A fitted model's guesses for known or invented materials:

ML-r2SCAN+rVV10 run on B2 HoRh(110) covered by hexagonal Ru7B3(11-20) (remark: this method failed a lab check) finished: work of separation = 4.03 J/m²